Machine-learning estimates, not calculations

ML-r2SCAN+rVV10 gives a film of NiSi2(111) on Hf5Ge3(0001) a work of separation (WoS) of 3.1 J/m². ML-r2SCAN+rVV10 gives P6/mmm YB2(11-20) on I4/mmm ZrAl3(001) a work of separation (WoS) of 2.6 J/m².